Machine-learning estimates, not calculations

1. sapphire (aluminium oxide), substitutional C on the O site neighboring substitutional Mn on the Al site (CO–MnAl): ML-estimated HSE06 binding energy (positive if they attract) (Fermi level at mid-gap) 0.94 eV
2. α-quartz silicon(IV) oxide [P3₂21], substitutional Sn on the Si site neighboring a vanadium interstitial: ML-predicted HSE06 (remark: shallow levels aren't counted) transition level above valence band (-1/-2) 7.74 eV
3. 2H-tungsten(IV) selenide, substitutional S on the Se site neighboring a Be interstitial (S_Se–Beᵢ): ML-predicted HSE06 (remark: shallow levels aren't counted) transition level above valence band (+2/+1) 0.87 eV
4. MgO (magnesium monoxide), vacancy-mediated La diffusion on the Mg sublattice, -1 charge state: surrogate r2SCAN migration barrier 3.01 eV
5. β-trisilicon tetranitride, substitutional S on the N site neighboring a vacancy on the N sublattice (SN–VN): ML-predicted HSE06 binding energy (positive if they attract) (S_N(+1) + v_N(+1) → S_N–v_N(+2)) -0.16 eV
6. monoclinic HfO2 [P21/c], Mn on Hf's site next to interstitial Li: surrogate HSE06 (remark: shallow levels aren't counted) transition level above valence band (0/-1) 2.49 eV
7. cubic Y2O3 [Ia-3], Be on Y's site next to S on O's site: surrogate HSE06 binding energy (positive if they attract) (between neutral defects) 2.08 eV
8. 4H-carborundum [P6₃mc], substitutional F on the C site neighboring substitutional O on the C site (FC–OC): ML-estimated HSE06 binding energy (positive if they attract) (between neutral defects) 1.57 eV
9. rutile (titanium(IV) oxide), substitutional In on the Ti site neighboring substitutional Ta on the Ti site (InTi–TaTi): estimated HSE06 (remark: shallow levels aren't counted) transition level above valence band (0/-1) 3.17 eV
10. GaSb (gallium(III) antimonide), substitutional O on the Sb site neighboring a vacancy on the Ga sublattice (OSb–VGa): ML-HSE06 binding energy (positive if they attract) (Fermi level at the conduction band's bottom) 0.85 eV
11. hexagonal germanium oxide, substitutional N on the O site neighboring substitutional Sn on the Ge site (NO–SnGe): estimated HSE06 (remark: shallow levels aren't counted) transition level above valence band (0/-1) 3.43 eV
12. GaP (gallium monophosphide), substitutional Te on the P site neighboring a Co interstitial (Te_P–Coᵢ): surrogate HSE06 (remark: shallow levels aren't counted) transition level above valence band (+1/0) 1.74 eV
13. baddeleyite (zirconium oxide), substitutional Be on the Zr site neighboring substitutional Sc on the Zr site (BeZr–ScZr): ML-HSE06 (remark: shallow levels aren't counted) transition level above valence band (+1/0) 0.72 eV
14. rhombohedral LaAlO3 [R-3c], Ge on La's site next to interstitial Cu: ML-estimated HSE06 (remark: shallow levels aren't counted) transition level above valence band (0/-2) 4.61 eV
15. Ge (germanium), vacancy-mediated Sr diffusion on the Ge sublattice, +2 charge state: ML-HSE06 migration barrier 2.27 eV
16. AlN (aluminium nitride), substitutional Na on the Al site neighboring an O interstitial (Na_Al–Oᵢ): surrogate HSE06 (remark: shallow levels aren't counted) transition level above valence band (-1/-2) 2.1 eV
17. zinc-blende BN, O on N's site next to Zn on B's site: ML-predicted HSE06 binding energy (positive if they attract) (Fermi level at the valence band's top) 1 eV
18. ZrSiO₄ (zirconium(IV) silicate) [I4₁/amd], substitutional Sn on the Zr site neighboring substitutional Te on the O site (SnZr–TeO): estimated HSE06 (remark: shallow levels aren't counted) transition level above valence band (+1/0) 1.68 eV
19. cubic boron monoarsenide [F-43m], substitutional K on the B site neighboring a Fe interstitial (K_B–Feᵢ): ML-estimated HSE06 (remark: shallow levels aren't counted) transition level below conduction band (-1/-2) 0.09 eV
20. 2H-molybdenum(IV) sulfide [P6₃/mmc], vacancy on the S sublattice neighboring a Mn interstitial (V_S–Mnᵢ): surrogate HSE06 binding energy (positive if they attract) (v_S(-1) + Mn_i(+2) → v_S–Mn_i(+1)) 2.38 eV
21. C (carbon) [Fd-3m], substitutional Na dopant neighboring a substitutional S dopant (NaC–SC): ML-HSE06 binding energy (positive if they attract) (Na_C(-3) + S_C(+1) → Na_C–S_C(-2)) 4.67 eV
22. ZnTe (zinc telluride), substitutional W on the Zn site neighboring a C interstitial (W_Zn–Cᵢ): ML-estimated HSE06 (remark: shallow levels aren't counted) transition level above valence band (-1/-2) 1.76 eV
23. cubic indium sesquioxide, antisite O on the In sublattice neighboring a vacancy on the O sublattice (OIn–VO): ML-estimated HSE06 binding energy (positive if they attract) (Fermi level at the host's own trapped hole's level) -0.06 eV
24. GaN (gallium mononitride), substitutional Sc on the Ga site neighboring substitutional Ta on the Ga site (ScGa–TaGa): surrogate HSE06 binding energy (positive if they attract) (between neutral defects) 0.28 eV
25. InGaZnO4 [P2/m], As on In's site next to B on Ga's site, an ordered alloy: ML-predicted HSE06 (remark: shallow levels aren't counted) transition level above valence band (+2/0) 2.51 eV
26. ceria (cerium(IV) oxide) [Fm-3m], substitutional N on the O site neighboring a H interstitial (N_O–Hᵢ): ML-estimated HSE06 (remark: shallow levels aren't counted) transition level below conduction band (+2/0) 2.11 eV
27. beta-gallia [C2/m], substitutional Ca on the Ga site neighboring substitutional K on the Ga site (CaGa–KGa): ML-predicted HSE06 (remark: shallow levels aren't counted) transition level below conduction band (0/-1) 3.04 eV
28. garnet Y₃Al₅O₁₂, vacancy-mediated Cl diffusion on the O sublattice, +1 charge state: estimated r2SCAN migration barrier 3.59 eV
29. rutile tin(IV) oxide [P4₂/mnm], substitutional S on the O site neighboring a Ni interstitial (S_O–Niᵢ): ML-HSE06 binding energy (positive if they attract) (S_O(0) + Ni_i(0) → S_O–Ni_i(0)) 0.39 eV
30. tungstenite (tungsten(IV) sulfide) [P6₃/mmc], substitutional P on the S site neighboring a H interstitial (P_S–Hᵢ): ML-estimated HSE06 binding energy (positive if they attract) (P_S(-1) + H_i(+1) → P_S–H_i(0)) 1.96 eV
31. Cu2O [Pn-3m], Mo migration by the interstitial mechanism, cuprite, charge +3: ML-estimated r2SCAN migration barrier 0.91 eV
32. Si (elemental silicon), substitutional Pd dopant neighboring a Li interstitial (Pd_Si–Liᵢ): surrogate HSE06 (remark: shallow levels aren't counted) transition level above valence band (+1/0) 0.49 eV